According to ML-DFT-r2SCAN, the (10-11) surface of Ti25GaO34 [P-6] has a work function of 3.4 eV.
According to ML-r²SCAN with HSE06 band edges, the ErSb/α-Ga2O3(0001) interface (remark: this method failed a lab check; 4f levels left out) has an electron Schottky barrier of 0.4 eV.
At the ML-DFT-r2SCAN level, the (001) surface of LiNO3·3H2O [Cmcm] shows a surface energy per unit area of 0.3 J m⁻².
At the ML-DFT-r2SCAN level, amorphous Fe73B16W11 (remark: a learned potential made the glass) shows a mass density of 9.2 g/cm3.
According to ML-DFT-r2SCAN, a crystalline AgCd electrode on a-ZrO2 (remark: a learned potential made the glass; this method failed a lab check) has an effective work function of 4.0 eV.
According to ML-DFT-HSE06, glassy Si7As41Te10Se42 (at.%) (remark: a learned potential made the glass) has a predicted Eg excluding tail states of 2.0 eV.
According to ML-DFT-HSE06, the Zr-Mn-Ni compound Zr3Mn2Ni [P4/mmm] has a predicted E_gap of 0.0 eV.
At the ML-RPBE level, the (100) surface of Hf8OCl7 [Fm-3m] shows a RPBE adsorption energy of O of -1.6 eV.